# ML estimates for known or invented materials (not first-principles results)

ML-r²SCAN+rVV10 gives glassy Si0.83B0.17O0.78N0.75 (remark: a learned potential made the glass) a per-atom formation energy of -1.87 eV per atom. ML-r²SCAN+rVV10 predicts that glassy Hf0.64Si0.29Zr0.07O0.8N0.8 (remark: a learned potential made the glass) has a per-atom formation energy of -2.47 eV per atom.